Estimates for ideal, clean interfaces

Crystal; Theory; Remark; Work of separation [J/m²]
lanthanum aluminate (01-12) [R-3c] covered by yttrium disilicide (001) [I4_1/amd]; ML-r²SCAN+rVV10; this method failed a lab check: work of separation; 1.64
Rh(001) on BaO(001) (rock salt structure); ML-r²SCAN+rVV10; this method failed a lab check: a work of adhesion's change between two substrates; 1.32
titanium(0001) [P6_3/mmc] covered by YNi2(100) [Fd-3m]; ML-r²SCAN+rVV10; -; 3.94
lanthanum oxytelluride (101) [I4/mmm] covered by Co2MnSi(111) [Fm-3m]; ML-r²SCAN+rVV10; this method failed a lab check: work of separation; 1.44
I4/mcm Fe2B(211) on R-3m PdCoO2(0001); ML-r²SCAN+rVV10; -; 4.89
ScRh3(110) [Pm-3m] covered by YZn(100) [Pm-3m]; ML-r²SCAN+rVV10; -; 4.24
CaZnF4(112) [I4_1/a] covered by platinum(110) [Fm-3m]; ML-r²SCAN+rVV10; this method failed a lab check: work of separation; 0.81
titanium diselenide (0001) [P-3m1] covered by magnesium(10-10) [P6_3/mmc]; ML-r²SCAN+rVV10; -; 1.07
vanadium carbide (110) with an iridium(111) overlayer; ML-r²SCAN+rVV10; this method has passed no lab check, and failed one on pairs that react; 5.15
ruthenium dioxide (101) [P4_2/mnm] covered by iridium monosilicide (010) [Pnma]; ML-r²SCAN+rVV10; -; 2.93
LiRhO2(10-14) [R-3m] covered by BaPdS2(110) [Cmcm]; ML-r²SCAN+rVV10; -; 1.14
Ti3AlN(100) [Pm-3m] covered by copper germanide (001) [Pmmn]; ML-r²SCAN+rVV10; -; 2.96
hafnium nitride (100) [Fm-3m] covered by TmIn3(100) [Pm-3m]; ML-r²SCAN+rVV10; -; 2.27
lithium gallate (010) with a calcium(001) overlayer; ML-r²SCAN+rVV10; this method failed a lab check: a work of adhesion's change between two substrates; 2.1
chromium tetraboride (100) [Pnnm] covered by holmium monosulfide (100) [Fm-3m]; ML-r²SCAN+rVV10; -; 2.97
nickel germanide (210) with a CuPd(110) overlayer; ML-r²SCAN+rVV10; this method has passed no lab check, and failed one on pairs that react; 2.96
Cs2Se3(110) [Cmc2_1] covered by zirconium monogermanide (001) [Pnma]; ML-r²SCAN+rVV10; this method failed a lab check: work of separation; 1.21
4H SiC(0001)B on Fddd Ag2SeO4(001); ML-r²SCAN+rVV10; -; 2.39
I-42m Cu2HgSiTe4(103) on Pmn21 Cu2ZnSiS4(010); ML-r²SCAN+rVV10; -; 0.35
InGaAs2(100) [P-4m2] [zincblende (110)] covered by ditantalum boride (001) [I4/mcm]; ML-r²SCAN+rVV10; this method failed a lab check: work of separation; 2.67
ScPt(110) [Pm-3m] covered by tantalum nitride (10-11) [P-6m2]; ML-r²SCAN+rVV10; -; 3.34
TiAl(101) on Li2O(110) (antifluorite structure); ML-r²SCAN+rVV10; this method failed a lab check: a work of adhesion's change between two substrates; 1.39
yttrium hexaboride (111) with a ruthenium aluminide (110) overlayer; ML-r²SCAN+rVV10; this method has passed no lab check, and failed one on pairs that react; 2.89
I-43m Pd16S7(110) on Fm-3m Pb(110); ML-r²SCAN+rVV10; -; 2.21
SiGe(110) [F-43m] covered by radium fluoride (111) [Fm-3m]; ML-r²SCAN+rVV10; -; 1.15
molybdenum diboride (01-12) [R-3m] covered by lithium(110) [Im-3m]; ML-r²SCAN+rVV10; -; 2.88
AgIn5Se8(001) [P-42m] covered by MgPd(100) [Pm-3m]; ML-r²SCAN+rVV10; this method failed a lab check: work of separation; 1.32
calcium dialuminate (110) [C2/c] covered by YGe3(001) [Cmcm]; ML-r²SCAN+rVV10; this method failed a lab check: work of separation; 1.7
bismuth iridate (100) [Fd-3m] covered by aluminum(111) [Fm-3m]; ML-r²SCAN+rVV10; -; 3.13
Fm-3m SrS(100) on P213 RuSi(100); ML-r²SCAN+rVV10; -; 1.01
rutile-type germanium dioxide (101) with a palladium(111) overlayer; ML-r²SCAN+rVV10; this method failed a lab check: a work of adhesion's change between two substrates; 1.29
Fm-3m Pt(111) on Pnma IrSi(101); ML-r²SCAN+rVV10; -; 4.11